FeCoSiO4 in Pnma
functional: ML-r²SCAN+U
mean electron mass: 10.5 m_e

NaCd2InS4 in R32
functional: ML-r²SCAN+rVV10
mean electron mass: 0.259 m_e

Mg3IrO6 in R3
functional: ML-r2SCAN
mean electron mass: 2.70 m_e

C7H6N4S in P-1
functional: ML-r²SCAN+rVV10
mean electron mass: 5.1 m_e

NbBr4F in I4/m
functional: ML-r²SCAN+rVV10
mean electron mass: 3.6 m_e

SbOI in Pmmn
functional: ML-r²SCAN+U+rVV10
mean electron mass: 0.29 m_e

GaPaGeO6 in P21/m
functional: ML-r2SCAN
mean electron mass: 15.5 m_e

Sr2I3Br in C2/m
functional: ML-r2SCAN
mean electron mass: 0.67 m_e

C23H38N2O in C2
functional: ML-r²SCAN+rVV10
mean electron mass: 5.6 m_e

Na2MnF4 in I4/mmm
functional: ML-r²SCAN+U
mean electron mass: 0.53 m_e

Ca3GeBr8 in R-3m
functional: ML-r²SCAN+rVV10
mean electron mass: 0.76 m_e

SrSbO3 in P21/c
functional: ML-r2SCAN
mean electron mass: 0.44 m_e

K3NiH5 in P4/mbm
functional: ML-r2SCAN
mean electron mass: 1.50 m_e

Mg3Ge2O7 in Cmc21
functional: ML-r²SCAN+U
mean electron mass: 0.36 m_e

Hf9O17 in I213
functional: ML-r²SCAN+U
mean electron mass: 3.7 m_e

Sb6Pd4Pb15O40 in R-3m
functional: ML-r2SCAN
mean electron mass: 2.25 m_e

Cs2HgBr4 in Pnma
functional: ML-r²SCAN+rVV10
mean electron mass: 0.56 m_e

Rb3Na3B12H14Br2 in P321
functional: ML-r2SCAN
mean electron mass: 0.48 m_e

Cd2TiSiAs4 in I-42m
functional: ML-r2SCAN
mean electron mass: 0.92 m_e

SrNb2O4 in Pbcm
functional: ML-r2SCAN
mean electron mass: 1.18 m_e

SrCaBN2F in R3m
functional: ML-r2SCAN
mean electron mass: 0.47 m_e

Rb3Bi2Br3Cl6 in P321
functional: ML-r²SCAN+rVV10
mean electron mass: 0.68 m_e

Nb4Ga3Sn4BiO20 in P-1
functional: ML-r²SCAN+rVV10
mean electron mass: 1.84 m_e

NdYIn2O6 in P31m
functional: ML-r²SCAN+rVV10
mean electron mass: 0.38 m_e

Na2H3AuSe2S2 in P21
functional: ML-r²SCAN+rVV10
mean electron mass: 0.64 m_e

Th(AsO4)F in C2/m
functional: ML-r2SCAN
mean electron mass: 1.55 m_e

PH41C23N2O5 in C2/m
functional: ML-r²SCAN+rVV10
mean electron mass: 9.8 m_e

SrLaEuNbO6 in P-1
functional: ML-r2SCAN
mean electron mass: 1.33 m_e

C10H8O6Mn in Aem2
functional: ML-r²SCAN+rVV10
mean electron mass: 5.1 m_e

Cs2OsO2F4 in I4/mmm
functional: ML-r²SCAN+rVV10
mean electron mass: 8.9 m_e

SrYPuO6 in P-31c
functional: ML-r2SCAN
mean electron mass: 24.9 m_e

MnOsO3 in Cmcm
functional: ML-r²SCAN+U
mean electron mass: 1.88 m_e